Estimates, from a fitted model

Columns: ML-estimated band gap [electron volts]; ML-estimated heat conductivity [W m⁻¹ K⁻¹]; ML-estimated Debye temperature Θ_D [K]
InSnAsS 0.60, 3.20, 201
Na5Gd(WSe4)4 1.55, 0.88, 156
MgSb2SeO7 3.71, 4.14, 395
Sc2CdIn2S7 2.17, 2.13, 270
Li0.5GePb1.75Se0.24S3.76 1.94, 0.60, 201
Al0.03In6.97Te10 1.05, 0.80, 155
Cu3Cd2Al0.6In2.4S8 1.79, 2.01, 260
monoclinic K2AgO3S3N3 (P2_1/c) 2.93, 1.04, 209